Machine-learning estimates.

We ran ML-r2SCAN on Sr-doped Ni at 600 K and found that its ΔG$_{seg}$ (bulk → GB) is -2.19 eV.
When Nb-doped Al at 550 K is calculated with ML-r2SCAN, the ΔG$_{seg}$ (bulk → GB) is -0.38 eV.
We ran ML-r2SCAN on Ni-doped Ir at 400 K and found that its ΔG$_{seg}$ (bulk → GB) is -0.23 eV.
We ran ML-r2SCAN on Re in Ni at 550 K and found that its ΔG$_{seg}$ (bulk → GB) is -0.15 eV.
When Li-doped Ir at 700 K is calculated with ML-r2SCAN, the ΔG$_{seg}$ (bulk → GB) is -0.36 eV.
We ran ML-r2SCAN on H-doped Pt at 600 K and found that its ΔG$_{seg}$ (bulk → GB) is -0.14 eV.
We ran ML-r2SCAN on V-doped Co at 900 K and found that its ΔG$_{seg}$ (bulk → GB) is -0.17 eV.
We ran ML-r2SCAN on Br-doped Pt at 550 K and found that its ΔG$_{seg}$ (bulk → GB) is -1.01 eV.
When Zr-doped Co at 400 K is calculated with ML-r2SCAN, the ΔG$_{seg}$ (bulk → GB) is -1.00 eV.
When Cl-doped Ag at 600 K is calculated with ML-r2SCAN, the ΔG$_{seg}$ (bulk → GB) is -0.49 eV.
When N-doped Au at 750 K is calculated with ML-r2SCAN, the ΔG$_{seg}$ (bulk → GB) is -0.31 eV.
We ran ML-r2SCAN on In-doped Ag at 650 K and found that its ΔG$_{seg}$ (bulk → GB) is -0.12 eV.
When Br-doped Al at 500 K is calculated with ML-r2SCAN, the ΔG$_{seg}$ (bulk → GB) is -1.64 eV.
When P in Al at 850 K is calculated with ML-r2SCAN, the ΔG$_{seg}$ (bulk → GB) is -0.56 eV.
When Au-doped Cu at 650 K is calculated with ML-r2SCAN, the ΔG$_{seg}$ (bulk → GB) is -0.33 eV.
We ran ML-r2SCAN on Ni-doped Mo at 750 K and found that its ΔG$_{seg}$ (bulk → GB) is -1.20 eV.
When N-doped Ti at 500 K is calculated with ML-r2SCAN, the ΔG$_{seg}$ (bulk → GB) is -0.08 eV.
When F-doped Ag at 700 K is calculated with ML-r2SCAN, the ΔG$_{seg}$ (bulk → GB) is -0.60 eV.
We ran ML-r2SCAN on Bi-doped Cu at 450 K and found that its ΔG$_{seg}$ (bulk → GB) is -1.05 eV.
When Fe in Ru at 700 K is calculated with ML-r2SCAN, the ΔG$_{seg}$ (bulk → GB) is -0.28 eV.
When Ba-doped W at 550 K is calculated with ML-r2SCAN, the ΔG$_{seg}$ (bulk → GB) is -3.08 eV.
We ran ML-r2SCAN on Sr-doped Ir at 800 K and found that its ΔG$_{seg}$ (bulk → GB) is -2.26 eV.
We ran ML-r2SCAN on In-doped Mo at 600 K and found that its ΔG$_{seg}$ (bulk → GB) is -0.93 eV.
When Cd-doped W at 850 K is calculated with ML-r2SCAN, the ΔG$_{seg}$ (bulk → GB) is -1.42 eV.